Formula; Functional; Work per unit area to rigidly separate the interface [J/m^2]
In(101) contact to PtSe2 monolayer; ML-r2SCAN+rVV10; 0.56
ZrSiTe contact to PbI2 monolayer; ML-r2SCAN+rVV10; 0.19
Mo(110) contact to WS2 monolayer; ML-r2SCAN+rVV10; 1.61
Re(0001) contact to PbI2 monolayer; ML-r2SCAN+rVV10; 0.68